Within ML-r2SCAN+rVV10, a-Y0.73Al0.27O1.5 (remark: a learned potential made the glass) is found to have a mean bond distance of 2.196 Å.
HfSc7Zn3W4Au (Imm2) was studied in ML-r²SCAN, where its lightness in the CIE L*a*b* color space equals 78.3.